ML estimates (not simulated directly):

crystalline TaZrN2 on a-Al2O3 / ML-DFT (r2SCAN) (remark: a learned potential made the glass; this method failed a lab check) / effective work function: 4.5 eV
I41md NbP(001) on R-3 MgTiO3(0001) / ML-r2SCAN+rVV10 with HSE06 band edges (remark: this method failed a lab check) / electron barrier: 0.5 eV